Estimated by a model fitted to DFT

Crystal, Method, Remark, Work of separation W_sep [J/m^2]
SrSb₂O₆(101̄2) (P3̄1m) covered by V₃Sn(100) (Pm3̄n), ML-predicted r2SCAN+rVV10, this method failed a lab check: work of separation, 3.17
CdTe(111)B (F4̄3m) covered by Mo₂GaC(0001) (P6₃/mmc), ML-predicted r2SCAN+rVV10, this method failed a lab check: work of separation, 2.85
Li₂PdO₂(001) (Immm) covered by AgInSe₂(103) (I4̄2d), ML-predicted r2SCAN+rVV10, -, 0.45
Hf₅Te₄(110) (I4/m) covered by WN(0001) (P6̄m2), ML-predicted r2SCAN+rVV10, -, 2.97
RuAl(100) (Pm3̄m) covered by Hf(101̄1) (P6₃/mmc), ML-predicted r2SCAN+rVV10, -, 6.7
P63/mmc Ti2AlN(10-10) on P63/mmc Ru2B3(10-12), ML-predicted r2SCAN+rVV10, -, 3.93
MnGa(001) (P4/mmm) covered by TiSb₂(112) (I4/mcm), ML-predicted r2SCAN+rVV10, -, 2.65
Sr(001)/GeO₂(100) (rutile type) interface, ML-predicted r2SCAN+rVV10, this method failed a lab check: a work of adhesion's change between two substrates, 2.41
MoTe₂(0001) (P6₃/mmc) covered by K₂Pt(111) (Fm3̄m), ML-predicted r2SCAN+rVV10, -, 0.33
NbN(101̄0) (P6̄m2) covered by ZrB₂(101̄1) (P6/mmm), ML-predicted r2SCAN+rVV10, -, 3.15
CaS(100) (Fm3̄m) covered by BaCu₂S₂(100) (Pnma), ML-predicted r2SCAN+rVV10, -, 1.07
K₂UO₄(001) (I4/mmm) covered by SrGa₄(103) (I4/mmm), ML-predicted r2SCAN+rVV10, this method failed a lab check: work of separation, 0.52
Au(001)/M′-fergusonite-structured YTaO₄(1̄11) interface, ML-predicted r2SCAN+rVV10, this method failed a lab check: a work of adhesion's change between two substrates, 0.69
PrMg₂(110) (Fd3̄m) covered by LiZn(100) (Fd3̄m), ML-predicted r2SCAN+rVV10, -, 1.67
SrN₆(001) (Fddd) covered by CuCl(110) (F4̄3m), ML-predicted r2SCAN+rVV10, -, 0.44
Pb₃O₄(100) (Pbam) covered by NaBr(110) (Fm3̄m), ML-predicted r2SCAN+rVV10, -, 0.42